# Approximate values from a learned model for real and hypothetical materials (not calculations)

formula & symmetry & system & theory & remark & result \\
\hline
TmN(100) on top of ZnCN$_2$(110) & - & - & ML-r2SCAN+rVV10 & this method failed a lab check & separation work 0.9 J m-2 \\
SrGe on InAlAs2(001) & - & - & ML-DFT-r2SCAN & - & interface energy E$_{int}$ -0.4 J m-2 \\
(301) TiP$_2$Te$_6$ surface & Fdd2, orthorhombic & - & ML-DFT-r2SCAN & - & specific surface energy 0.1 J m-2 \\
TaZnSi & I4/mmm & (301) surface & ML-DFT-r2SCAN & - & specific surface energy 1.5 J m-2 \\
Hg2ZnS3 & Cmc21 & H on S's site & ML-DFT-HSE06 & further charges may be stable & (+/0) charge transition level above the VBM 1.2 eV \\
Al(001) bonded to Ga-terminated Ti$_2$GaC(0001) & - & - & ML-r2SCAN+rVV10 & this method failed a lab check & ideal work of separation (W$_{sep}$) 2.2 J m-2 \\
In0.75Ga0.25As0.1875P0.8125/In0.375Ga0.625As0.1875P0.8125 on In0.1875Al0.8125As(001) & - & - & ML-HSE06 with spin–orbit coupling & this method failed a lab check & conduction band discontinuity ΔE$_c$ (positive if higher in In$_{0.375}$Ga$_{0.625}$As$_{0.1875}$P$_{0.8125}$) 0.2 eV \\
a-Te–Ta–O (18.4 at.% Te, 12.8 at.% Ta and 68.8 at.% O) & - & - & ML-r2SCAN+rVV10 & a learned potential made the glass & Young's modulus of elasticity 62 GPa \\